# Machine-learning estimates for real and hypothetical materials (not calculations)

ML-r2SCAN meta-GGA predicts that Al4Fe8U (I4/mmm) has a room-temperature resistivity of 44.3 μΩ·cm.
ML-r2SCAN meta-GGA predicts that LuAl2NiGe2 (F-43m) has a room-temperature resistivity of 16.6 μΩ·cm.
ML-r2SCAN meta-GGA predicts that PbY4Te3 (I4/mmm) has a room-temperature resistivity of 31.0 μΩ·cm.
ML-GGA-PBEsol predicts that Ni3GaN (Cmcm) has a room-temperature resistivity of 30.5 μΩ·cm.
ML-GGA-PBEsol predicts that Gd2IrHg (P4/mmm) has a room-temperature resistivity of 29.9 μΩ·cm.
ML-r2SCAN meta-GGA predicts that Ga3Lu5 (P6_3/mcm) has a room-temperature resistivity of 177 μΩ·cm.
ML-r2SCAN meta-GGA gives CuGa3La (I4mm) a room-temperature resistivity of 17.5 μΩ·cm.
ML-GGA-PBEsol gives CoHf2Ir4Mg2NiSc2 (P4/mmm) a room-temperature resistivity of 9.2 μΩ·cm.
ML-PBEsol with spin–orbit coupling predicts that BaCu2Sn2 (P4/nmm) has a room-temperature resistivity of 21.3 μΩ·cm.
ML-r2SCAN meta-GGA predicts that AgGaY2 (P4/mmm) has a room-temperature resistivity of 46.1 μΩ·cm.
ML-r2SCAN meta-GGA predicts that MgVRuIr (F-43m) has a room-temperature resistivity of 24.7 μΩ·cm.
ML-PBEsol with spin–orbit coupling predicts that Ga2Rh3Ti (Cmme) has a room-temperature resistivity of 28.7 μΩ·cm.
ML-r2SCAN meta-GGA predicts that MgZrIn6Pd3Rh (Pmma) has a room-temperature resistivity of 24.6 μΩ·cm.
ML-GGA-PBEsol gives Cu2MnSi (Fm-3m) a room-temperature resistivity of 15.6 μΩ·cm.
ML-r2SCAN meta-GGA predicts that LiRb3Te (P-6m2) has a room-temperature resistivity of 23.9 μΩ·cm.
ML-r2SCAN meta-GGA gives Ga2Ni (P6_222) a room-temperature resistivity of 21.0 μΩ·cm.
ML-r2SCAN meta-GGA gives C2SSbV4 (P-6m2) a room-temperature resistivity of 42.1 μΩ·cm.
ML-r2SCAN meta-GGA gives Co5Gd3Nd2Pt5 (C222) a room-temperature resistivity of 46.5 μΩ·cm.
ML-r2SCAN meta-GGA gives N3ScTi2 (Immm) a room-temperature resistivity of 19.5 μΩ·cm.
ML-GGA-PBEsol predicts that Ga2NbZn (I4/mmm) has a room-temperature resistivity of 13.1 μΩ·cm.
ML-r2SCAN meta-GGA gives Au2Ho2Tl (P4/mbm) a room-temperature resistivity of 40.5 μΩ·cm.
ML-r2SCAN meta-GGA predicts that Al2Ga2Ni14Sc (P-62c) has a room-temperature resistivity of 23.2 μΩ·cm.
ML-r2SCAN meta-GGA predicts that V2NbC (C2/m) has a room-temperature resistivity of 32.2 μΩ·cm.
ML-r2SCAN meta-GGA gives Mg3Ni2V (Fd-3m) a room-temperature resistivity of 47 μΩ·cm.
ML-r2SCAN meta-GGA gives InIrSr (P-6m2) a room-temperature resistivity of 22.8 μΩ·cm.
ML-r2SCAN meta-GGA predicts that BaPdPtIn2 (Cmce) has a room-temperature resistivity of 36.0 μΩ·cm.
ML-GGA-PBEsol gives Al6MnNb2RaW2 (P4mm) a room-temperature resistivity of 34.4 μΩ·cm.
ML-PBEsol with spin–orbit coupling predicts that HfPt3Ti2 (Immm) has a room-temperature resistivity of 39.5 μΩ·cm.
ML-r2SCAN meta-GGA predicts that Y2Rh3Ga5 (P2221) has a room-temperature resistivity of 95 μΩ·cm.
ML-r2SCAN meta-GGA gives CaRu2Sb2 (I4/mmm) a room-temperature resistivity of 23.4 μΩ·cm.
ML-GGA-PBEsol predicts that Co3Fe3IrLa2Pt3 (I-42d) has a room-temperature resistivity of 53 μΩ·cm.
ML-r2SCAN meta-GGA predicts that Mg10Cu3Ag2Pd25 (Pmma) has a room-temperature resistivity of 8.8 μΩ·cm.